# Neural-network predictions for materials that may not exist

Ba2CuWO6 [P-1]
functional: ML-r²SCAN
Young's modulus E: 130 GPa

LuFeSeO6 [P2/m, monoclinic]
functional: ML-r²SCAN+U shifted to the HSE06 gap
V_d: 22.6

Hf4Ta5Nb5Os5N [Pmmm, orthorhombic]
functional: ML-r²SCAN
B/G ratio: 2.16

Ba2VO2F5 [P-1]
functional: ML-HSE06
linear birefringence: 0.118